Compound & Space group & System & Functional & Remark & Result \\
\hline
TaRh3Zn2 & P4/m & (211) surface & ML-r2SCAN+rVV10 & - & work function 4.7 eV \\
amorphous 61.1WO$_3$·33.7TiO$_2$·5.3Bi$_2$O$_3$ & - & - & ML-r2SCAN+rVV10 & a learned potential made the glass & density 5.5 g/cm³ \\
orthorhombic Rb$_2$Zn$_3$S$_4$ & Ibam & - & ML-DD-r2SCANH with spin-orbit coupling & - & estimated VBM–CBM gap 4.8 eV \\
P6$_3$/mmc Mg(0001)/F$\bar{4}$3m AlSb(110) & - & - & ML-r2SCAN+rVV10 with HSE06 band edges & this method failed a lab check & Schottky barrier height for electrons 0.9 eV \\